Surrogate-model predictions

cubic GaAs, Zn on Ga's site next to Zr on Ga's site | ML-estimated HSE06 | pair binding energy at total charge 0: 0.32 eV
monoclinic ZrO2 (P21/c), F interstitial immediately neighbouring a single Cu interstitial | estimated HSE06 | binding energy when E_F lies at the host's own trapped hole's level: -0.14 eV
CuAu-I ordered InGaAs2 (P-4m2), P_As-Be_i complex, an ordered alloy | surrogate HSE06 | binding energy (positive if they attract) (Fermi level at the valence band's top): -0.01 eV
zinc-blende InP (F-43m), Cu_In-H_i pair | surrogate HSE06 | binding energy at E_F = the conduction band's bottom: 1.38 eV
monoclinic HfO2 (P21/c), first-neighbour pair formed by O at an interstitial site and a vacancy on the Hf sublattice | ML-HSE06 (remark: shallow levels aren't counted) | ε(-2/-4) measured down from the conduction band edge: 3.22 eV
4H-SiC (P63mc), Cl_Si-Ti_Si complex | ML-HSE06 (remark: shallow levels aren't counted) | transition level for +2/+1 relative to the VBM: 1.19 eV
ZrSiO4 (I41/amd), Li substituting for Zr next to an extra, interstitial Na atom | estimated HSE06 | binding energy of the neutral pair: 6.68 eV
β-Si3N4, Na on the Si site beside Al on the Si site | ML-HSE06 (remark: shallow levels aren't counted) | thermodynamic charge transition level (-2/-3) from the valence band: 2.61 eV